Estimates, from a fitted model

Columns: ML-estimated Debye temperature Θ_D [K]; ML-estimated volume per atom [Å^3]; ML-estimated bulk modulus [GPa]; ML-estimated fusion temperature [K]; ML-estimated formation enthalpy [eV/atom]
Hf6CuAgP7O31 431, 13.44, 108, 1665, -2.95
ReTaO 366, 12.76, 310, 2571, -1.24
NbAu 283, 17.20, 186, 1909, -0.16
SbOP 253, 20.8, 24.0, 835, -0.86
GaMn2Rh 362, 13.88, 138, 1597, -0.43
ZrAs<sub>1.343</sub>P<sub>0.237</sub>Se<sub>0.39</sub> 365, 19.23, 117, 1707, -1.10
WP0.97As0.03 461, 14.49, 246, 2033, -0.42
Tb<sub>3</sub>Ni<sub>13</sub>Rh<sub>4</sub> 372, 13.95, 165, 1742, -0.34